A fitted model's guesses:

Calculations on the (331) face of AlNbPd2 (Fm-3m, #225) with ML-r²SCAN yield a work function of 4.56 eV.